Ca(N$_3$)$_2$ (Fddd), C-for-N substitution
functional: ML-HSE
remark: further charges may be stable
trap level E$_t$ − E$_v$ (-1/0): 1.82 eV

Y$_2$NiAu$_6$ (P6/mmm)
functional: ML-r²SCAN
modulus of elasticity in shear: 24.9 GPa